Estimated by a model fitted to DFT

Q: What does ML-estimated HSE06 give for a complex of an extra, interstitial N atom and an extra, interstitial N atom in fluorite CaF2?
A: The pair binding energy at total charge -2 is -0.28 eV.

Q: What does estimated HSE06 give for Li at a Hf site paired with a Ti atom occupying a Hf site in ferroelectric orthorhombic HfO2 (remark: shallow levels aren't counted)?
A: The ε(-1/-3) − E_V is 1.7 eV.

Task: estimate the surrogate hybrid DFT (HSE06) result for a defect pair of a substitutional Pt impurity and vanadium at an interstitial site in diamond cubic Si (Fd-3m, #227).
Answer: binding energy (positive if they attract) (Pt_Si(0) + vanadium_i(+2) → Pt_Si–vanadium_i(+2)) 0.85 eV

Task: estimate the ML-predicted r2SCAN result for vacancy-assisted Si on Zn sites (with V_Zn) in charge state 0 in ZnSe (zinc-blende).
Answer: migration enthalpy 2.1 eV

Q: What does ML-estimated HSE06 give for the nearest-neighbour configuration of Cu substituting for Y and Sc substituting for Y in C-type Y2O3?
A: The binding energy of the -2 complex is 0.21 eV.

Q: What does surrogate HSE06 give for B in place of one Al atom next to Zr on the Al site in α-Al2O3 (R-3c) (remark: shallow levels aren't counted)?
A: The ε(-2/-3) referenced to the valence band edge is 7.66 eV.

Q: What does ML-estimated HSE06 give for S on O's site next to Te on O's site in β-Ga2O3 (C2/m)?
A: The fixed-charge binding energy (q = 0) is 0.2 eV.

Task: estimate the ML-estimated HSE06 result for C on Ga's site next to interstitial Cu in wurtzite GaN.
Answer: E_B (neutral) 2.98 eV